Properties predicted by machine learning for real and hypothetical materials

Within ML-r2SCAN, CeHf$_{3}$Nb$_{6}$N$_{8}$ (#218) is found to have an imaginary part of the interband dielectric function at 0.75 eV of 48.0.

Within ML-r2SCAN, Mg2Ni2Al (Immm) is found to have an imaginary part of the interband dielectric function at 0.75 eV of 28.2.

Within ML-r2SCAN, La2NiAgC (P4/mmm) is found to have an imaginary part of the interband dielectric function at 0.75 eV of 26.7.

Li$_{3}$Ir (#215) was studied in ML-r2SCAN, where its imaginary part of the interband dielectric function at 0.75 eV equals 35.1.

Within ML-r²SCAN+rVV10, La$_{4}$AsTeSe$_{2}$ (#10) is found to have an imaginary part of the interband dielectric function at 0.75 eV of 14.2.

Within ML-r2SCAN, La$_{3}$Zr$_{6}$ZnGa$_{3}$Ru$_{5}$ (#81) is found to have an imaginary part of the interband dielectric function at 0.75 eV of 45.0.

Within ML-r2SCAN, Pd$_{4}$Ag$_{2}$Au$_{3}$ (#12) is found to have an imaginary part of the interband dielectric function at 0.75 eV of 34.4.

NbCr$_{2}$Ga$_{9}$ (#123) was studied in ML-r2SCAN, where its imaginary part of the interband dielectric function at 0.75 eV equals 35.6.

Within ML-r2SCAN, LaCoAlP$_{2}$ (#119) is found to have an imaginary part of the interband dielectric function at 0.75 eV of 26.0.

Within ML-r2SCAN, Ca$_{12}$In$_{9}$Ag$_{5}$Sb$_{2}$Au$_{8}$ (#216) is found to have an imaginary part of the interband dielectric function at 0.75 eV of 43.6.

Ba$_{3}$Eu$_{2}$As$_{4}$ (#12) was studied in ML-r²SCAN+rVV10, where its imaginary part of the interband dielectric function at 0.75 eV equals 7.1.

Within ML-r2SCAN, La$_{3}$Al$_{3}$Ge$_{2}$ (#2) is found to have an imaginary part of the interband dielectric function at 0.75 eV of 30.7.

Within ML-r2SCAN, V$_{2}$AlZn$_{6}$ (#191) is found to have an imaginary part of the interband dielectric function at 0.75 eV of 31.1.

Within ML-r2SCAN, ScOs5As4 (P4/mmm) is found to have an imaginary part of the interband dielectric function at 0.75 eV of 32.2.

Y$_{2}$NiCu$_{3}$Al$_{4}$ (#115) was studied in ML-r2SCAN, where its imaginary part of the interband dielectric function at 0.75 eV equals 43.5.

Within ML-r2SCAN, AlPd$_{2}$Pt (#123) is found to have an imaginary part of the interband dielectric function at 0.75 eV of 25.7.

LaPtAl$_{2}$ (#63) was studied in ML-r2SCAN, where its imaginary part of the interband dielectric function at 0.75 eV equals 32.9.

BaMgCo$_{3}$ (#194) was studied in ML-r2SCAN, where its imaginary part of the interband dielectric function at 0.75 eV equals 29.3.

Within ML-r2SCAN, Zr$_{6}$GeS$_{3}$P$_{2}$ (#12) is found to have an imaginary part of the interband dielectric function at 0.75 eV of 38.5.

Within ML-r2SCAN, Mg$_{3}$Pd$_{3}$Au$_{2}$ (#47) is found to have an imaginary part of the interband dielectric function at 0.75 eV of 50.3.

ordered HfGa$_{1.5}$Al$_{1.5}$ (#47) was studied in ML-r2SCAN, where its imaginary part of the interband dielectric function at 0.75 eV equals 44.6.

Ti3Cu2BC3 (C2/m) was studied in ML-r2SCAN, where its imaginary part of the interband dielectric function at 0.75 eV equals 33.1.

Within ML-r2SCAN, Ba$_{2}$LaPd$_{4}$Ge$_{3}$ (#38) is found to have an imaginary part of the interband dielectric function at 0.75 eV of 32.6.

Ti$_{2}$IrPd$_{3}$Ge$_{4}$ (#115) was studied in ML-r2SCAN, where its imaginary part of the interband dielectric function at 0.75 eV equals 36.3.